Q: What does ML-r²SCAN+rVV10 give for amorphous ZrO₂-B₂O₃-Y₂O₃-Lu₂O₃ (molar ratio 61.1:15.3:13.2:10.4) (remark: a learned potential made the glass)?
A: The bond length averaged over all bonds is 2.11 Å.

Q: What does ML-r²SCAN+rVV10 give for amorphous SnO₂-GeO₂-Ga₂O₃ (molar ratio 89.9:9.1:1) (remark: a learned potential made the glass)?
A: The bond length averaged over all bonds is 2.05 Å.

Q: What does ML-r²SCAN+rVV10 give for amorphous Se₅₀Zn₃₅S₁₅ (remark: a learned potential made the glass)?
A: The bond length averaged over all bonds is 2.37 Å.

Task: estimate the ML-r²SCAN+rVV10 result for amorphous Hf56Sr20Si15La9 oxide (remark: a learned potential made the glass).
Answer: bond length averaged over all bonds 2.21 Å